Q: What does ML-HSE06 + spin-orbit coupling give for In0.0625Al0.625Ga0.3125N/AlN on a (0001) AlN substrate (remark: this method failed a lab check)?
A: The barrier height for holes going from In0.0625Al0.625Ga0.3125N to AlN is 0.46 eV.

Task: estimate the ML-HSE06 + spin-orbit coupling result for Si0.5Ge0.5/Al0.3125Ga0.6875P0.125Sb0.875 on Ge(001) (remark: this method failed a lab check).
Answer: barrier height for holes going from Si0.5Ge0.5 to Al0.3125Ga0.6875P0.125Sb0.875 -0.55 eV